Rough figures, taken from calculations and perturbed at random.

We consider 1L-MoTeSe/1L-Mo0.5W0.5Te2 (remark: this method failed a lab check: barrier for holes), for which the approximate r2SCAN+rVV10 with HSE06 band edges hole barrier from Mo0.5W0.5Te2 into MoTeSe is about 0.57 eV.
This section concerns Sc in place of Al or Ga at the interface of Al0.25Ga0.75As on GaAs(001) (1.56×10¹⁴ per cm²), whose dopant energy on the Ga sublattice deep inside Al0.25Ga0.75As, relative to the primary interface site in approximate HSE06 is 0.0 eV.
According to approximate r²SCAN, the energy to move the impurity from the Si0.75Ge0.25 interior to the silicon interior for interstitial O at the Si/Si0.75Ge0.25(001) interface (1.66×10¹⁴ cm⁻²) (remark: the alloy is an ordered stand-in; a nearly equal site gives another shift) equals about -0.01 eV.
The predicted hole barrier from BiOBr into GaTe for GaTe on BiOBr (remark: this method failed a lab check: barrier for holes), using approximate r2SCAN+rVV10 with HSE06 band edges, is about -2.64 eV.
At the approximate HSE06 level, the (+1/0) charge transition level above the VBM for La at the Al position (La_Al) in corundum (Al2O3) is about 1.02 eV.
The approximate r²SCAN data give the migration energy barrier along the [1 1 0] direction for migration of the S interstitial in rutile GeO2 (+2 charge state) as about 2.04 eV.
Density functional theory with approximate HSE06 puts the binding energy (neutral pair from neutral constituents, positive means attraction) for a defect pair of Sn at the Si position and As at the Si position (Sn_Si–As_Si) in alpha-quartz SiO2 at 0.22 eV.
With approximate r²SCAN, the upper-bound migration barrier for 2D percolation within the (1 0 -1) plane for migration of the Ca interstitial in ordered crystalline ZnGaInO4 (+2 charge state) is about 1.78 eV.
The approximate HSE06 value of the binding energy (EF at the VBM, positive means attraction) for C on Si's site next to interstitial H in 3C-SiC (F-43m) is 1.4 eV.
Density functional theory with approximate HSE06 + spin-orbit coupling puts the electron barrier from In0.25Ga0.75Sb into In0.75Al0.25As0.6875Sb0.3125 for the junction between In0.25Ga0.75Sb and In0.75Al0.25As0.6875Sb0.3125 on a (110) InP0.75Sb0.25 substrate at -0.47 eV.
This section concerns a defect pair of a missing O atom and Mg at the Hf position (v_O–Mg_Hf) in hafnium zirconium oxide HfZrO4 (Pc, chemically ordered alloy), whose metastable (+1/0) charge transition level below the CBM in approximate HSE06 is about 5.33 eV.
